Compound; Symmetry; Functional; Static dielectric constant ε0
Hg4Te3SeS9; P-4; ML-r²SCAN and r²SCAN+rVV10; 19.4